Machine-learning estimates, not calculations

monoclinic InGaZnO₄ (IGZO) in P2/m, no. 10, (Ga(Zn)–P(Ga)) defect complex, ordered alloy phase by estimated HSE06 (remark: shallow levels aren't counted) → (+1/+3) level relative to the valence band maximum 2.51 eV
anatase (titanium dioxide), (In(Ti)–Y(Ti)) defect complex by surrogate HSE06 (remark: shallow levels aren't counted) → (-2/0) level relative to the valence band maximum 1.15 eV